Formula, Space group, System, Theory, Remark, Result
Sm2Ti2O5S2, I4/mmm, "interstitial H, in the growth that favours it most", ML-r2SCAN with HSE06 band edges, further charges may be stable, formation energy with Fermi level in mid gap 0.88 eV
WO3(010) with a W(110) overlayer, -, -, ML-r2SCAN+rVV10 with HSE06 band edges, -, electron barrier -0.15 eV